Surrogate-model predictions

At the ML-HSE06 level, a single C atom replacing O directly beside the K_Hf substitutional defect in HfZrO4 (space group Pc) (an ordered alloy) shows a binding energy (positive if they attract) (C_O(-2) + K_Hf(-3) → C_O–K_Hf(-5)) of -1.58 eV.

At the surrogate r2SCAN level, N migration by the interstitial mechanism in Y2O3 (space group Ia-3) (bixbyite, charge +3) shows a long-range migration barrier of 1.02 eV.

At the surrogate HSE06 level, the first-neighbour pair formed by a single In atom replacing Si and P occupying one Si site in beta-Si3N4 shows an association energy for In_Si(-1) + P_Si(+1) → In_Si–P_Si(0) of 0.8 eV.

At the surrogate HSE06 level, a complex of an interstitial H atom and the Cl_i defect at nearest-neighbour separation in corundum (Al2O3) (remark: shallow levels aren't counted) shows a 0/-2 charge-state transition energy above the VBM of 6.29 eV.

According to ML-predicted HSE06, copper substituting for strontium next to strontium substituting for titanium in tetragonal SrTiO3 (space group I4/mcm) (remark: shallow levels aren't counted) has a transition level below conduction band (0/-1) of 2.32 eV.

At the estimated HSE06 level, the Cu interstitial and the O monovacancy on neighbouring sites in hexagonal La2O3 shows an energy lowering upon pairing, v_O(0) + Cu_i(+1) → v_O–Cu_i(+1) of 1.03 eV.

At the estimated HSE06 level, Cl on O's site next to Hf on Cu's site in cuprite (Cu2O) shows a binding energy (positive if they attract) (Fermi level at the conduction band's bottom) of 0.38 eV.

According to surrogate HSE06, a defect pair of a Ti-for-Si substitution and a vanadium-for-Si substitution in 4H-SiC (space group P63mc) (remark: shallow levels aren't counted) has a transition level above valence band (+1/0) of 1.06 eV.